# A fitted model's guesses for materials that may not exist (not calculations)

With ML-DD-RSH-CAM, we obtain for substitutional Na on the Cu site in ordered Li2CuSb0.5P0.5 (space group Pmn21) (remark: further charges may be stable) a transition level above valence band (+1/0) of 0.01 eV.

Calculations on substitutional N on the O site in As2O4Zn (space group P21/c) with ML-r²SCAN+rVV10 with HSE06 band edges (remark: further charges may be stable) yield a transition level above valence band (+1/0) of 0.27 eV.

With ML-r²SCAN with HSE06 band edges, we obtain for P on N's site in Sr2TaN3 (space group C2/c) (remark: further charges may be stable) a transition level above valence band (+1/0) of 0.65 eV.

Calculations on substitutional Si on the Al site in AlN (space group Fm-3m) with ML-DD-RSH-CAM (remark: further charges may be stable) yield a transition level above valence band (+1/0) of 5.99 eV.

With ML-DFT-HSE06, we obtain for substitutional Ba on the K site in KMgTe3Y (space group Cmcm) (remark: further charges may be stable) a transition level above valence band (+1/0) of 2.21 eV.

With ML-DFT-HSE06, we obtain for an interstitial H atom in Cu2RbS4V (space group Ama2) (remark: further charges may be stable) a transition level above valence band (+1/0) of 0.61 eV.

With ML-DFT-HSE06, we obtain for substitutional Zr on the Bi site in BiPS4 (space group Ibca) (remark: further charges may be stable) a transition level above valence band (+1/0) of 2.15 eV.

With ML-r²SCAN+rVV10 with HSE06 band edges, we obtain for a Ga interstitial in AgGaS3Zn (space group Cc) (remark: further charges may be stable) a transition level above valence band (+1/0) of 2.30 eV.

Calculations on Mo on the Te site in CdMoO6Te (space group P-421m) with ML-DD-RSH-CAM (remark: further charges may be stable) yield a transition level above valence band (+1/0) of 3.19 eV.

Calculations on substitutional Ba on the K site in K2O4W (space group C2/m) with ML-DFT-HSE06 (remark: further charges may be stable) yield a transition level above valence band (+1/0) of 5.29 eV.

Calculations on interstitial O in WTeO6 (space group R-3) with ML-DD-RSH-CAM (remark: further charges may be stable) yield a transition level above valence band (+1/0) of 3.08 eV.

Calculations on interstitial H in Cu3VS4 (space group P-43m) with ML-DD-RSH-CAM (remark: further charges may be stable) yield a transition level above valence band (+1/0) of 0.42 eV.

With ML-r²SCAN+rVV10 with HSE06 band edges, we obtain for an interstitial H atom in Ag2S3SnTeZn (space group Cm) (remark: further charges may be stable) a transition level above valence band (+1/0) of 0.86 eV.

With ML-DFT-HSE06, we obtain for a Sr vacancy defect in O8P2Sr3 (space group R-3m) (remark: further charges may be stable) a transition level above valence band (+1/0) of 0.39 eV.

With ML-DFT-HSE06, we obtain for an interstitial H atom in O5PdSr2Zn (space group Cmc21) (remark: further charges may be stable) a transition level above valence band (+1/0) of 1.35 eV.

Calculations on Te on the Sr site in ordered SrTe0.75Se0.25 (space group P2/c) with ML-DFT-HSE06 (remark: further charges may be stable) yield a transition level above valence band (+1/0) of 0.51 eV.

With ML-DFT-HSE06, we obtain for Si on the C site in CSi (space group P63/mmc) (remark: further charges may be stable) a transition level above valence band (+1/0) of 0.43 eV.

Calculations on a Br vacancy defect in Br4OSe (space group I4) with ML-DD-RSH-CAM (remark: further charges may be stable) yield a transition level above valence band (+1/0) of 1.68 eV.

With ML-DD-RSH-CAM, we obtain for an interstitial Li atom in CoI2O2Sr2 (space group I4/mmm) (remark: further charges may be stable) a transition level above valence band (+1/0) of 4.09 eV.

With ML-DD-RSH-CAM, we obtain for an interstitial Dy atom in Cu3NbTe4 (space group P-43m) (remark: further charges may be stable; 4f levels left out) a transition level above valence band (+1/0) of 1.25 eV.

Calculations on Si vacancy in SrTa2Si4O14 (space group Pc) with ML-r²SCAN with HSE06 band edges (remark: further charges may be stable) yield a transition level above valence band (+1/0) of 2.00 eV.

Calculations on substitutional Al on the Zn site in ordered Mg0.5Zn0.5O (space group Pmc21) with ML-DFT-HSE06 (remark: further charges may be stable) yield a transition level above valence band (+1/0) of 3.82 eV.

With ML-DD-RSH-CAM, we obtain for Mo on the Th site in Mo6Se8Th (space group R-3) (remark: further charges may be stable) a transition level above valence band (+1/0) of 0.12 eV.

With ML-r²SCAN with HSE06 band edges, we obtain for substitutional N on the P site in Cd7P10 (space group Fdd2) (remark: further charges may be stable) a transition level above valence band (+1/0) of 0.21 eV.